A fitted model's guesses for materials that may not exist (not simulated directly).

[ML-DFT (r2SCAN)] hexagonal Sr₂Al₃Ge₉Au₈ [P6̄m2, no. 187]: predicted bandgap energy = 0.00 eV